Formula	Symmetry	Case	Method	Wavenumber below which vibrational modes carry 50% of the heat current [1/cm]
ZrZnInSi4Mo6S16	P-1, triclinic	at 300 K	ML-r2SCAN meta-GGA	57.3
La2MgSnO6	R-3, rhombohedral	at 300 K	ML-r2SCAN meta-GGA	84.2
MgTiO(PO4)	P-62m, hexagonal	at 300 K	ML-r2SCAN+U	93
ZnLa2O4	P1	at 300 K	ML-r2SCAN meta-GGA	41.7